the interface between amorphous Al<sub>0.5</sub>Ga<sub>0.5</sub>O<sub>1.09</sub>N<sub>0.27</sub> and SiGe was studied in ML-r2SCAN with hybrid band edges (remark: a learned potential made the glass; this method failed a lab check), where its electron tunneling barrier equals 0.57 eV.

the interface between amorphous Sc<sub>0.8</sub>Si<sub>0.2</sub>O<sub>1.16</sub>N<sub>0.29</sub> and 1L-MoTe<sub>2</sub> was studied in ML-r2SCAN with hybrid band edges (remark: a learned potential made the glass; this method failed a lab check), where its electron tunneling barrier equals 2.05 eV.